# Output of a DFT surrogate for materials that may not exist (not simulated directly)

Task: estimate the ML-r²SCAN+rVV10 with HSE06 band edges result for P3̄m1 CaMg₂Sb₂(101̄1) on top of P2₁3 ZrOS(110).
Answer: valence offset (film less substrate) 2.64 eV

Task: estimate the ML-r²SCAN+rVV10 with HSE06 band edges result for P3̄m1 CaI₂(0001) on top of 4H SiC(112̄0).
Answer: valence offset (film less substrate) -0.94 eV

Task: estimate the ML-r²SCAN+rVV10 with HSE06 band edges result for P3̄m1 Pr₂O₂S(0001) on top of F4̄3m InP(100) (remark: 4f levels left out).
Answer: valence offset (film less substrate) -1.36 eV

Task: estimate the ML-r²SCAN+rVV10 with HSE06 band edges result for I-42m Cu2ZnGeSe4(001) on Pn-3m Cu2O(111).
Answer: valence offset (film less substrate) 0.25 eV

Q: What does ML-r²SCAN+rVV10 with HSE06 band edges give for P4₂/mnm TiO₂(101) on top of P2₁/c TaON(100)?
A: The valence offset (film less substrate) is -0.42 eV.

Task: estimate the ML-r²SCAN+rVV10 with HSE06 band edges result for P4̄3m Cu₃TaS₄(110) on top of P2₁/c Sr₂B₂O₅(001).
Answer: valence offset (film less substrate) 2.00 eV

Task: estimate the ML-r²SCAN+rVV10 with HSE06 band edges result for Fdd2 Ag₂O₃(010) on top of R3m MoS₂(0001).
Answer: valence offset (film less substrate) -1.01 eV

Q: What does ML-r²SCAN+rVV10 with HSE06 band edges give for P6₃/mmc GaSe(0001) on top of P4₂/nmc HfO₂(100), coincidence cell 2?
A: The valence offset (film less substrate) is 1.46 eV.